Surrogate-model predictions

surrogate HSE06 run on monoclinic gallium sesquioxide, complex of interstitial vanadium and Ti substituting for Ga (remark: shallow levels aren't counted) finished: (4+/3+) level relative to the valence band maximum = 1.63 eV